* AgCoSb2Sr (P4/nmm, No. 129): ML-r²SCAN+rVV10 transverse elastic wave velocity v_t 2.1 km/s
* Ti6VFeRh24 (P4/mmm): ML-r²SCAN transverse elastic wave velocity v_t 3.6 km/s